Rough figures, taken from calculations and perturbed at random

When substitutional Na on the Ca site and a vacancy on the Ca sublattice side by side in fluorite CaF2 is calculated with approximate HSE06, the binding energy of the complex formed via Na_Ca(-1) + v_Ca(-1) → Na_Ca–v_Ca(-2) is 0.25 eV.
We ran approximate HSE06 on a nearest-neighbor pair of Mg in place of one Al atom and F in place of one O atom in alpha-Al2O3 and found that its binding energy for F_O(+1) + Mg_Al(0) → F_O–Mg_Al(+1) is 0.1 eV.
We ran approximate HSE06 on interstitial H next to C occupying one O site in monoclinic ZrO2 in P21/c and found that its ε(+3/+1) above the valence band maximum is 3.06 eV.
We ran approximate HSE06 on Al on Si's site next to Au on Si's site in silicon and found that its binding energy (positive if they attract) (Fermi level at the conduction band's bottom) is 0.38 eV.